These calculated values have been blurred a little, so none is exact.

In the approximate r²SCAN+rVV10 with HSE06 band edges description of LaOCl on CaI2, the conduction band offset ΔEc (positive if lower in CaI₂) is about 0.16 eV.
This section concerns the Si–vacancy complex (Si_{Ge}–Va_{Ge}) in rutile germanium oxide (remark: Si_Ge–v_Ge(+2) can rearrange into a lower defect; Si_Ge–v_Ge can rearrange into a lower defect), whose metastable (+1/+2) charge transition level above the VBM in approximate DFT-r2SCAN is about -0.34 eV.
In the approximate DFT-HSE06 description of O on N's site next to O on N's site in Si2N2O (Cmc21) (remark: the host may rearrange around O_N–O_N(-1)), the (−2/−1) charge transition level below the CBM is 0.8 eV.
Within the approximate DFT-r2SCAN approximation, the ΔE relative to the closest pair (lowest found, q = 0, d = 4.36 Å) for the B–N complex (B_{C}–N_{C}) in zinc blende carborundum takes the value about 0.09 eV.
For a system consisting of the F–Ga complex (F_{O}–Ga_{Sn}) in α-tin(II) oxide, the approximate DFT-HSE06 metastable (+1/+2) charge transition level below the CBM is -0.1 eV.
Question: For the GaP₀.₀₆₂₅As₀.₉₃₇₅/GaP₀.₂₅As₀.₇₅ heterojunction grown on GaAs(001), what is the conduction band offset ΔEc (positive if lower in GaAs₀.₉₃₇₅P₀.₀₆₂₅) in approximate HSE06 with spin–orbit coupling? Answer: about 0.2 eV.
Here the (+1/+2) charge transition level above the VBM for the H–O complex (Hᵢ–Oᵢ) in A-lanthanum(III) oxide is given by approximate PBE0 as about 0.7 eV.
For reference, the approximate HSE06 with spin–orbit coupling valence band offset ΔEv (positive if lower in In₀.₃₇₅Al₀.₆₂₅As₀.₅₆₂₅Sb₀.₄₃₇₅) for AlAs0.25Sb0.75/In0.375Al0.625As0.5625Sb0.4375 on AlAs0.25Sb0.75(001) is -0.03 eV.
Density functional theory with approximate r²SCAN+rVV10 with HSE06 band edges puts the valence band offset ΔEv (positive if lower in CaP) for I-42d CuAlS2(101) on P-62m CaP(10-10) at about -1.6 eV.
Turning to the Se–vacancy complex (Se_{P}–Va_{In}) in cubic indium monophosphide (F4̄3m) (remark: Se_P–v_In can rearrange into a lower defect), the approximate DFT-HSE06 (−2/−1) charge transition level below the CBM amounts to about 0.36 eV.
In approximate r²SCAN+rVV10 with HSE06 band edges, the valence band offset ΔEv (positive if lower in MoSTe) associated with MoSTe on SnS2 (remark: unreliable, as it has next to no gap; this method failed a lab check: barrier for holes) is about -1.73 eV.
The approximate r²SCAN with HSE06 band edges value of the p-type SBH for the Tm/BeTe(001) interface (remark: this method failed a lab check: a barrier's change between two contacts on one III–V crystal; this method failed a lab check: a barrier's change between two nitrides or other such compounds on Si or Ge; 4f levels left out) is about 1.86 eV.
Within the approximate DFT-r2SCAN approximation, the upper-bound migration barrier for 3D percolation for Ta hopping between interstitial positions in aluminium oxide (R3̄c, corundum, q = +5) (remark: 1 of the search's elastic bands or relaxations gave no result, which could hide a lower path; In r2SCAN a form with the displaced host atom further from the guest, or the host further rearranged, lies up to 0.3 eV below the lowest compact form) takes the value about 5.39 eV.
Note on F on O's site next to Mg on Hf's site in monoclinic HfO2 (P21/c): ΔE relative to the closest pair (lowest found, q = -1, d = 4.87 Å) with approximate DFT-r2SCAN is 0.6 eV.
Using approximate HSE06 with spin–orbit coupling, we find that the conduction band offset ΔEc (positive if lower in MgS) for MgS/Hg0.1875Mg0.8125S on GaAs(001) is -0.58 eV.
The approximate DFT-r2SCAN number for the segregation energy relative to bulk silicon of substitutional Sb on the Si site at the GaP/Si(001) interface (0.84×10¹⁴ cm⁻²) is 0.1 eV.
